These notes report only estimates from a machine-learned model of what the named methods would give, not calculations or measurements. Some random noise has been added.

For the V_Si–Na_i pair in tetragonal zirconium silicate (ZrSiO4) (I41/amd), the binding energy of the complex (positive if bound) for neutral defects expected from ML-predicted HSE06 is about 7.27 eV.
The short answer is that the ML-predicted HSE06 interstitial detachment energy (cost of moving the added interstitial far from the cluster, all species neutral) for platinum at an interstitial site held at the InV cluster in silicon is 3.8 eV.
System: Pd (111) on Zr-terminated aluminium diboride-type ZrB2 (0001) with an amount of boron equivalent to 0.67 ML where the two meet (remark: not checked against measurements); functional: ML-predicted r2SCAN; separation energy per unit area (after relaxation, impurity kept on the side that minimizes the energy): about 4.2 J/m².
The ML-predicted r2SCAN relaxed separation energy per unit area for Al2O3 (11-20) (corundum type) covered first with phosphorus at 1.11 monolayer coverage and then with Pd (001) (remark: not checked against measurements) is about 0.03 J/m².
With ML-predicted r2SCAN, the interfacial segregation energy for beryllium substituting for Si at an interface site in the IrSi/SiGe (110) stack (remark: an idealized interface) is -0.9 eV.
Q: What is the ML-predicted HSE06 binding energy (energy released on pairing) for neutral defects for the Ni_i–Ba_Cu center in cuprite Cu2O? A: 0.90 eV.
ML-predicted HSE06 puts the pair binding energy (neutral pair from neutral constituents, positive if bound) for the complex formed by the Ag interstitial and a Sr dopant on a Zn site (Ag(i)–Sr(Zn)) in zinc-blende ZnS at 0.7 eV.
The short answer is that the ML-predicted r2SCAN film-substrate work of separation (including relaxation, with the impurity remaining on the surface where it is more stable) for the Ir (001)/rock salt-type NaF (001) stack with a sheet density of 4.3e14 titanium atoms per cm² between the layers (remark: not checked against measurements) is about 1.1 J/m².
For the pairing energy (neutral defects, positive if bound) of a defect pair of interstitial Zr and interstitial Co in α-quartz germanium dioxide, ML-predicted HSE06 yields 0.4 eV.
For the AgMg (110)/orthorhombic perovskite-type LaScO3 (100) boundary decorated with manganese at 0.83 monolayer coverage (remark: this method failed a lab check: a work of adhesion's change between two substrates), the ML-predicted r2SCAN+rVV10 relaxed work of adhesion is 2.0 J/m².
Checked the ML-predicted r2SCAN dopant segregation energy (best interface site relative to the semiconductor interior, negative if the interface is preferred) for the Se_Si substitutional defect at the interface of Si (001) with an overlayer of amorphous La2O3 (remark: an idealized interface; a learned potential made the glass) and got about -0.6 eV.
Entry for the Cu (111)/rhombohedral MoB2-type MoB2 (10-14) interface with carbon at a coverage of 2/3 ML (remark: this method has passed no lab check, and failed one on pairs that react): ML-predicted r2SCAN+rVV10 work of separation after relaxation = 1.9 J/m².
Turning to ZrO2 (111) (baddeleyite type) coated with Cr (110), with nitrogen at an areal density of 2.0 nm^-2 at the boundary (remark: not checked against measurements), the ML-predicted r2SCAN relaxed interfacial work of separation amounts to 1.3 J/m².
The ML-predicted r2SCAN result for the work of separation (relaxed separated slabs minus the joined interface, per unit area, with the impurity on its preferred side) of the Ag (111)/wolframite-type InTaO4 (010) boundary decorated with sulfur impurities at 1.1e15 cm⁻² (remark: not checked against measurements) is 0.16 J/m².
For the Bi_{As}–B_{i} center in cubic BAs, the pairing energy (neutral defects, isolated defects minus complex) expected from ML-predicted HSE06 is 0.19 eV.
